Rough figures, taken from calculations and perturbed at random

approximate HSE06 run on HfO2 (space group Pca21), Ti_Hf substitutional defect immediately neighbouring a single Al atom replacing Hf finished: transition level below conduction band (0/-1) = 5.09 eV
approximate HSE06 run on cubic BN, interstitial H next to interstitial H finished: +2/0 transition level relative to the CBM (downward) = 3.83 eV
approximate HSE06 run on α-Al2O3, Ga_Al substitution next to a Zn atom occupying an Al site (remark: some electrons of Ga_Al–Zn_Al(-3) may be the host's own) finished: ε(-1/-3) measured down from the conduction band edge = 0.07 eV
approximate HSE06 run on cubic ZnS, Ag_Zn-Na_Zn pair (remark: the host may rearrange around Ag_Zn–Na_Zn(+1)) finished: +1/0 thermodynamic level below the CBM = 3.25 eV